Machine-learning estimates, not calculations

LaPd₃(100) (Pm3̄m) on a WC(101̄0) (P6̄m2) substrate
functional: estimated r2SCAN+rVV10
work of separation: 3.8 J/m²

In(101) deposited on Si-terminated Mo₃Si(110)
functional: estimated r2SCAN+rVV10
remark: this method has passed no lab check, and failed one on pairs that react
work of separation: 1.5 J/m²

NbAu₂(101̄1) (P6/mmm) on a Hf₅Te₄(110) (I4/m) substrate
functional: estimated r2SCAN+rVV10
work of separation: 1.8 J/m²

AlB₂(0001) (P6/mmm) on a ZrSi₂(010) (Cmcm) substrate
functional: estimated r2SCAN+rVV10
work of separation: 3.8 J/m²